Machine-learning estimates, not calculations

Task: estimate the estimated HSE06 result for Al on Ga's site next to La on Ga's site in wurtzite GaN.
Answer: binding energy when E_F lies at mid-gap 0.07 eV

Task: estimate the surrogate HSE06 result for a complex of an In_Hf substitution and silicon replacing an oxygen atom in monoclinic HfO2 [P21/c].
Answer: energy released by the reaction In_Hf(-1) + Si_O(-1) → In_Hf–Si_O(-2) 0.41 eV

Task: estimate the ML-estimated HSE06 result for Sb substituting for Si adjacent to the Li_i defect in silicon.
Answer: binding energy (positive if they attract) (Sb_Si(+1) + Li_i(+1) → Sb_Si–Li_i(+2)) -0.4 eV